trigonal In<sub>7</sub>Hf<sub>2</sub> [P-31m, No. 162] / ML-DFT-r2SCAN / plasma frequency ω<sub>p</sub> 4.92 eV
Tl-doped Ni at 600 K / ML-DFT-r2SCAN / ΔG<sub>seg</sub> (bulk → GB) -0.98 eV
monoclinic Ag<sub>30</sub>OsZn<sub>9</sub> [C2/m, No. 12] / ML-DFT-r2SCAN / estimated band gap 0.00 eV
trigonal ThAl<sub>4</sub>C<sub>4</sub> [P-3m1, No. 164] / ML-DFT-r2SCAN / estimated band gap 0.00 eV
tetragonal Sr<sub>2</sub>RhCu<sub>3</sub>As<sub>4</sub> (113) [P-4m2, No. 115] / ML-DFT-r2SCAN / surface energy γ 0.74 J m-2
trigonal BaMg<sub>2</sub>Sb<sub>2</sub> [P-3m1, No. 164], germanium incorporated on the magnesium sublattice / ML-DFT-HSE06 (remark: further charges may be stable) / (+/0) thermodynamic transition level above the valence band edge 0.61 eV
trigonal Ca<sub>2</sub>RhZn<sub>6</sub> (0001) [P-3m1, No. 164] / ML-DFT-r2SCAN / surface energy γ 0.92 J m-2
monoclinic CsRbBi<sub>2</sub> [P2<sub>1</sub>, No. 4], neutral missing bismuth atom, Bi-rich conditions / ML-r2SCAN+rVV10 / defect formation enthalpy ΔH<sub>f</sub> 1.07 eV
Pd<sub>5</sub>B<sub>2</sub>/AlGaSb<sub>2</sub>(001) Schottky contact / ML-r2SCAN with HSE06 band edges (remark: this method failed a lab check) / φ<sub>Bn</sub> 0.52 eV
tetragonal YTi<sub>3</sub>Bi<sub>4</sub> [P4/mmm, No. 123] / ML-DFT-r2SCAN / plasma frequency ω<sub>p</sub> 2.94 eV
SiO<sub>2</sub>/HfO<sub>2</sub> (amorphous, oxide dipole layer with Dy/W = 75/25) / ML-DFT-r2SCAN (remark: a learned potential made the glass; this method failed a lab check; the HfO2 is largely crystalline) / ΔV<sub>th</sub> -0.265 V
orthorhombic Na<sub>2</sub>SI<sub>6</sub> [Fddd, No. 70] / ML-r2SCAN+rVV10 / shear modulus μ 5.6 GPa
hexagonal YTi<sub>3</sub>BiB<sub>2</sub>N<sub>2</sub> [P6<sub>3</sub>mc, No. 186] / ML-DFT-PBEsol / shear modulus μ 104 GPa
Mg2Cl5 [P21/m] / ML-r2SCAN+U / hole effective mass 4.8 m₀
LaInO<sub>3</sub>(010) (orthorhombic perovskite type)/NiAl(110) interface / ML-r2SCAN+rVV10 (remark: this method failed a lab check) / ideal work of separation (W<sub>sep</sub>) 2.36 J m-2
orthorhombic PtNiTe<sub>3</sub> [Cmc2<sub>1</sub>, No. 36] / ML-DFT-r2SCAN / estimated band gap 0.00 eV
orthorhombic Ca<sub>2</sub>ZnSi<sub>3</sub> [Imm2, No. 44] / ML-DFT-r2SCAN / shear modulus μ 44.5 GPa
triclinic KNa<sub>3</sub>ZnP<sub>2</sub> [P1, No. 1], at T = 300 K / ML-r2SCAN+rVV10 / isotope-pure lattice thermal conductivity (LTC) 1.22 W/m-K
orthorhombic Ba<sub>2</sub>MnBr<sub>6</sub> [Imm2, No. 44] / ML-DFT-HSE06 / estimated band gap 4.73 eV
tetragonal UNi<sub>2</sub>Si<sub>2</sub> [I4/mmm, No. 139] / ML-DFT-r2SCAN / bulk modulus K 150 GPa
tetragonal Ba<sub>2</sub>MnScO<sub>4</sub> [P4/mmm, No. 123] / ML-DFT-r2SCAN (remark: without LO-TO splitting) / highest Γ-point phonon frequency 596 cm-1
monoclinic lanthanum(III) tungstate [C2/c, No. 15] / ML-GW (G₀W₀@r2SCAN) / estimated band gap 6.37 eV
AlLaSiON glass (18.8 at.% Al, 12.6 at.% La, 10.5 at.% Si, 38.4 at.% O and 19.8 at.% N) / ML-DFT-r2SCAN (remark: a learned potential made the glass) / estimated E<sub>gap</sub> (incl. tail states) 3.00 eV
monoclinic GeSiSe<sub>3</sub> [C2/m, No. 12], nitrogen incorporated on the selenium sublattice / ML-r2SCAN+rVV10 with HSE06 band edges (remark: further charges may be stable) / (0/-) thermodynamic transition level above the valence band edge 0.26 eV